Machine-learning estimates, not calculations

SiC, interstitial Be atoms with charge 0, 3C by ML-estimated HSE06 → hopping barrier for long-range diffusion 2.1 eV